{"compound": "(Al₂O₃)₀.₂₃₅(HfO₂)₀.₂₈₄(ZrO₂)₀.₂₈₄(SiO₂)₀.₁₉₈ glass", "method": "ML-r²SCAN+rVV10", "remark": "a learned potential made the glass", "formation energy [eV/atom]": -3.40}
{"compound": "(Ta₂O₅)₀.₃₇₃(SiO₂)₀.₄₁₃(Al₂O₃)₀.₁₆₇(La₂O₃)₀.₀₄₈ glass", "method": "ML-r²SCAN+rVV10", "remark": "a learned potential made the glass", "formation energy [eV/atom]": -3.08}
{"compound": "(SiO₂)₀.₅₉(SrO)₀.₃₄(HfO₂)₀.₀₇ glass", "method": "ML-r²SCAN+rVV10", "remark": "a learned potential made the glass", "formation energy [eV/atom]": -3.20}
{"compound": "amorphous Si49Hf29B18P4 oxide", "method": "ML-r²SCAN+rVV10", "remark": "a learned potential made the glass", "formation energy [eV/atom]": -3.06}
{"compound": "(Ta₂O₅)₀.₆₂(B₂O₃)₀.₃₈ glass", "method": "ML-r²SCAN+rVV10", "remark": "a learned potential made the glass", "formation energy [eV/atom]": -2.84}
{"compound": "amorphous Ti86Mg9La5 oxide", "method": "ML-r²SCAN+rVV10", "remark": "a learned potential made the glass", "formation energy [eV/atom]": -3.32}
{"compound": "Si₀.₉₂Ba₀.₀₈O₀.₄₆N₀.₉₇ glass", "method": "ML-r²SCAN+rVV10", "remark": "a learned potential made the glass", "formation energy [eV/atom]": -1.64}
{"compound": "Si₃₆Se₆₄ glass (at.%)", "method": "ML-r²SCAN+rVV10", "remark": "a learned potential made the glass", "formation energy [eV/atom]": -0.37}